Estimates from a network trained on simulations (not simulated directly):

With ML-r2SCAN, we obtain for monoclinic Ge2 Ni3 O15 Si1 Ti3 in No. 10 (remark: without LO-TO splitting) a highest zone-center phonon of 879 cm-1.

Calculations on the In0.5625Al0.4375As0.125P0.875/Al0.4375Ga0.5625As heterojunction grown on GaAs(110) with ML-HSE06 with spin–orbit coupling (remark: this method failed a lab check) yield an electron barrier from the first layer into the second of 0.22 eV.

With ML-r2SCAN, we obtain for an isolated Ti solute atom in cubic Ca in No. 229 a heat of solution from its element of 1.17 eV.

Calculations on rhombohedral Cl12 Gd1 La2 Lu1 in No. 148 with ML-r2SCAN yield an electronic permittivity by r2SCAN of 3.02.

With ML-HSE06 with spin–orbit coupling, we obtain for In0.125Ga0.875As0.5P0.5/Al0.9375Ga0.0625As0.9375Sb0.0625 on In0.5625Ga0.4375As0.3125P0.6875(001) (remark: this method failed a lab check) an electron barrier from the first layer into the second of 0.14 eV.

With ML-r²SCAN+rVV10, we obtain for amorphous Al0.66H0.34 (density 2.096 g/cm³) (remark: a learned potential made the glass) a formation energy of 0.04 eV/atom.

Calculations on N on Te's site in Cd4TeSeS2 in I-42m (in the growth that favours it most) with ML-r²SCAN+rVV10 with HSE06 band edges (remark: further charges may be stable) yield a formation energy with Fermi level in mid gap of 2.88 eV.

With ML-r2SCAN, we obtain for the (201) surface of monoclinic N3 Y2 Zr2 in No. 12 a work function of 3.12 eV.